crystal & space group & case & method & remark & result \\
\hline
BP & F-43m & interstitial H & an ML model of the study of a defect (r2SCAN+rVV10, against HSE06's band edges) & further charges may be stable & ΔE$_f$ of the defect at midgap under optimal growth conditions for its formation 3.33 eV \\
tetragonal GaAl$_2$Ti$_5$ & I4/mmm & (100)-oriented surface & ML-r2SCAN meta-GGA & - & vacuum work function 4.17 eV \\